Machine-learning estimates, not calculations

Diffusion of carbon-site gallium via carbon vacancies in rock-salt titanium carbide was studied in estimated r2SCAN meta-GGA, where its migration barrier equals 4.88 eV.

The Mg(Ga)–P(O) center in IGZO (P2/m) (chemically ordered alloy) was studied in ML-predicted HSE06 hybrid DFT (remark: shallow levels aren't counted), where its (1-/0) level relative to the valence band maximum equals 2.41 eV.

The Cl(N)–H(i) center in wurtzite aluminum nitride was studied in ML-predicted HSE06 hybrid DFT, where its pairing energy (Fermi energy at mid-gap, positive if bound) equals 0.87 eV.

Within ML-r2SCAN meta-GGA, diffusion of silicon-site selenium via silicon vacancies in fluorite-type nickel disilicide is found to have a migration barrier of 1.61 eV.

Within ML-HSE06 hybrid DFT, the La(Ge)–H(i) center in diamond-cubic germanium (Fd-3m) is found to have a pairing energy (La(Ge)^1- + H(i)^1+ -> (La(Ge)–H(i))^0, positive if bound) of 0.98 eV.

Within estimated HSE06 hybrid DFT, Re on Ga's site next to interstitial H in wurtzite GaN (P63mc) (remark: shallow levels aren't counted) is found to have a (3+/4+) level relative to the valence band maximum of 0.09 eV.

The Ti(Hf)–H(i) center in monoclinic hafnium oxide was studied in ML-estimated HSE06 hybrid DFT (remark: shallow levels aren't counted), where its (0/1+) level's depth below the conduction band minimum equals 2.33 eV.

Within estimated HSE06 hybrid DFT, the Ca(Ga)–Lu(Ga) center in monoclinic gallium oxide is found to have a pairing energy (Ca(Ga)^1+ + Lu(Ga)^0 -> (Ca(Ga)–Lu(Ga))^1+, positive if bound) of 0.18 eV.